A fitted model's guesses for materials that may not exist.

Q: What does ML-HSE06 with spin-orbit coupling where it matters, averaged at 300 K, over all directions give for ordered ZnTe0.25Se0.75 (Pmm2, No. 25)?
A: The mean hole mass in HSE06 is 0.45 mₑ.

Q: What does ML-r²SCAN give for CoF6Pb (P-1, No. 2)?
A: The hole mass is 7.9 m_e.

Q: What does ML-r2SCAN+rVV10 give for F3P (Cm, No. 8)?
A: The hole mass is 3.3 m_e.

Q: What does ML-r2SCAN+rVV10 give for BiCaFrSe3 (P2_1/m, No. 11)?
A: The hole mass is 1.66 m_e.